According to ML-r²SCAN+rVV10, Hf3AlN(001) [Cmcm] on top of Cs2PbCl6(111) [Fm-3m] (remark: this method failed a lab check) has a work of separation of 2.8 J/m².